Estimates for ideal, clean interfaces

{"compound": "Pnma Nb2C(100) on P63/mmc WB2(10-12)", "method": "ML-predicted r²SCAN+rVV10", "W_sep [J/m^2]": 4.4}
{"compound": "Ir₂Si(010) (Pnma)/NbN(100) (Fm3̄m)", "method": "ML-predicted r²SCAN+rVV10", "W_sep [J/m^2]": 3.1}
{"compound": "RuO₂(100) (P4₂/mnm)/MgF₂(110) (P4₂/mnm)", "method": "ML-predicted r²SCAN+rVV10", "remark": "this method failed a lab check: work of separation", "W_sep [J/m^2]": 0.7}
{"compound": "Cu(100) (Fm3̄m)/ScB₁₂(110) (Fm3̄m)", "method": "ML-predicted r²SCAN+rVV10", "W_sep [J/m^2]": 3.7}
{"compound": "Co₂Al₉(101) (P2₁/c)/CaIn₂P₂(0001) (P6₃/mmc)", "method": "ML-predicted r²SCAN+rVV10", "remark": "this method failed a lab check: work of separation", "W_sep [J/m^2]": 1.8}
{"compound": "Fd-3m MgSc2S4(110) on P-3m1 Mg3Nb6O11(11-20)", "method": "ML-predicted r²SCAN+rVV10", "W_sep [J/m^2]": 2.1}
{"compound": "Ge₂As₂Te₅(0001) (P3̄m1)/ZrO₂(110) (Fm3̄m)", "method": "ML-predicted r²SCAN+rVV10", "W_sep [J/m^2]": 0.5}
{"compound": "CoSi₂(110) (Fm3̄m)/ZrNi₃(0001) (P6₃/mmc)", "method": "ML-predicted r²SCAN+rVV10", "W_sep [J/m^2]": 4.1}
{"compound": "PtSn(101̄0) (P6₃/mmc)/GeO₂(101) (P4₂/mnm)", "method": "ML-predicted r²SCAN+rVV10", "remark": "this method failed a lab check: work of separation", "W_sep [J/m^2]": 0.9}
{"compound": "CoSi₂(111) (Fm3̄m)/As(0001) (R3̄m)", "method": "ML-predicted r²SCAN+rVV10", "W_sep [J/m^2]": 1.2}
{"compound": "Pm-3m NdB6(111) on P-421c Pd4S(100)", "method": "ML-predicted r²SCAN+rVV10", "W_sep [J/m^2]": 3.1}
{"compound": "Li(110) on top of OsB₂(210) (ruthenium diboride structure)", "method": "ML-predicted r²SCAN+rVV10", "remark": "this method has passed no lab check, and failed one on pairs that react", "W_sep [J/m^2]": 2.7}
{"compound": "PdTe(101̄1) (P6₃/mmc)/Hf₂Ge(101) (I4/mcm)", "method": "ML-predicted r²SCAN+rVV10", "W_sep [J/m^2]": 2.6}
{"compound": "Ru(101̄1) (P6₃/mmc)/NdHg(111) (Pm3̄m)", "method": "ML-predicted r²SCAN+rVV10", "W_sep [J/m^2]": 3.5}
{"compound": "LuMg(100) (Pm3̄m)/Pt₂B(0001) (P6₃/mmc)", "method": "ML-predicted r²SCAN+rVV10", "W_sep [J/m^2]": 4.4}
{"compound": "Au(100) (Fm3̄m)/SrSb₂O₆(101̄2) (P3̄1m)", "method": "ML-predicted r²SCAN+rVV10", "remark": "this method failed a lab check: work of separation", "W_sep [J/m^2]": 0.9}
{"compound": "HfB₂(0001) (P6/mmm)/NbAu₂(101̄1) (P6/mmm)", "method": "ML-predicted r²SCAN+rVV10", "W_sep [J/m^2]": 4.6}
{"compound": "CrB₄(100) (Pnnm)/Os(101̄0) (P6₃/mmc)", "method": "ML-predicted r²SCAN+rVV10", "W_sep [J/m^2]": 5.3}
{"compound": "NbAu₂(101̄0) (P6/mmm)/TiSi(001) (Pnma)", "method": "ML-predicted r²SCAN+rVV10", "W_sep [J/m^2]": 3.7}
{"compound": "TaGe₂(0001) (P6₂22)/Sn(101) (I4₁/amd)", "method": "ML-predicted r²SCAN+rVV10", "W_sep [J/m^2]": 1.8}
{"compound": "Y₂C(0001) (R3̄m)/PbF₄(001) (I4/mmm)", "method": "ML-predicted r²SCAN+rVV10", "remark": "this method failed a lab check: work of separation", "W_sep [J/m^2]": 9.4}
{"compound": "SrPd₂(111) (Fd3̄m)/MnIr(112) (P4/mmm)", "method": "ML-predicted r²SCAN+rVV10", "W_sep [J/m^2]": 2.6}
{"compound": "Zr₃Te(101) (I4̄)/Ti₃AlN(110) (Pm3̄m)", "method": "ML-predicted r²SCAN+rVV10", "W_sep [J/m^2]": 3}
{"compound": "Zn(0001) on top of KBr(110) (rock salt structure)", "method": "ML-predicted r²SCAN+rVV10", "remark": "this method failed a lab check: a work of adhesion's change between two substrates", "W_sep [J/m^2]": 0.3}
{"compound": "PtGe₂(110) (Pnnm)/NdS(100) (Fm3̄m)", "method": "ML-predicted r²SCAN+rVV10", "W_sep [J/m^2]": 1.4}
{"compound": "Pm-3m YPt3(100) on P-6m2 MoP(10-11)", "method": "ML-predicted r²SCAN+rVV10", "W_sep [J/m^2]": 4}
{"compound": "Bi₂Al₄O₉(100) (Pbam)/AlAs(110) (F4̄3m)", "method": "ML-predicted r²SCAN+rVV10", "W_sep [J/m^2]": 1.4}
{"compound": "P6/mmm LaGa2(10-12) on I41/amd Mo2N(001)", "method": "ML-predicted r²SCAN+rVV10", "W_sep [J/m^2]": 2.6}
{"compound": "WP₂(111) (Cmc2₁)/CaP(101̄0) (P6̄2m)", "method": "ML-predicted r²SCAN+rVV10", "remark": "this method failed a lab check: work of separation", "W_sep [J/m^2]": 1.8}
{"compound": "Ba₂ZnO₃(001) (C2/c)/ZnSe(100) (F4̄3m)", "method": "ML-predicted r²SCAN+rVV10", "W_sep [J/m^2]": 1}
{"compound": "FePd(101) (P4/mmm)/Ba₂PCl(101̄4) (R3̄m)", "method": "ML-predicted r²SCAN+rVV10", "remark": "this method failed a lab check: work of separation", "W_sep [J/m^2]": 1.4}
{"compound": "YH₂(110) (Fm3̄m)/TiSi(110) (Pnma)", "method": "ML-predicted r²SCAN+rVV10", "W_sep [J/m^2]": 2.1}